Every entry in this file is a machine-learned estimate of what the listed functional would return, not a calculated or measured result. Some random noise has been added.

What does estimated r2SCAN give for the bulk-to-interface segregation energy of the Bi-on-Si substitution at the interface between CaGe (CrB type) and SiGe(001) (remark: an idealized interface)? -1.00 eV.
Turning to substitutional In on the Si site at the buried interface of LaGe-covered Si(001) (remark: an idealized interface), the estimated r2SCAN dopant segregation energy (best interface site relative to the semiconductor interior, negative if the interface is preferred) amounts to about -1.4 eV.
The estimated r2SCAN number for the dopant segregation energy (positive if the dopant prefers the semiconductor interior to every interface site) of the Zr_i defect located at the Si(001)/Ti3Cu4 (relaxed from COD 1525233) boundary (remark: an idealized interface) is -2.06 eV.
For the Fe_i defect at the interface of Si(110) with an overlayer of Ta3Sn (relaxed from COD 4123983) (remark: an idealized interface), the interface segregation energy (referenced to the dopant inside the semiconductor, negative if the best interface site attracts it) at the estimated r2SCAN level of theory is about -3.1 eV.
System: Se on the Si sublattice at an interface site in the NbC/Si(001) stack (remark: an idealized interface); functional: estimated r2SCAN; interfacial segregation energy: -2.1 eV.
System: a single N atom replacing Si at the plane of contact between Lu and SiGe(110) (remark: an idealized interface); functional: estimated r2SCAN; solute segregation energy (energy with the dopant at its preferred interface site less that with it in the semiconductor): -3.54 eV.
Estimated r2SCAN | the Zr_i defect at the buried interface of V3B2 (relaxed from COD 1510850)-covered Si(001) (remark: an idealized interface) | interfacial dopant segregation energy | about -2.0 eV
The segregation energy per atom (most stable interface position minus a position inside the semiconductor) that estimated r2SCAN assigns to Bi on the Si sublattice placed at the LaIr2-on-Si(110) interface (remark: an idealized interface) is -1.36 eV.
Applied to substitutional Be placed at the NbAu2-on-Si(111) interface (remark: an idealized interface), estimated r2SCAN gives the segregation energy (energy change on moving the dopant from inside the semiconductor to its most stable interface site) as about -1.8 eV.
In the estimated r2SCAN description of the Au_i defect placed at the HfSi-on-SiGe(110) interface (remark: an idealized interface), the segregation energy (dopant energy at the best interface site minus that inside the semiconductor) is -2.6 eV.
The table lists the estimated r2SCAN interfacial segregation energy (energy at the preferred interface site, taking the semiconductor interior as zero) for an interface between Sr5Ge3 and SiGe(001) containing Ga substituting for Si (remark: an idealized interface) as -1.0 eV.
Our estimated r2SCAN estimate of the segregation energy (final minus initial energy as the dopant leaves the semiconductor interior for the best interface site) for an interstitial H atom at the boundary between Si(001) and a film of Hf3Ge2 (remark: an idealized interface) is -0.74 eV.
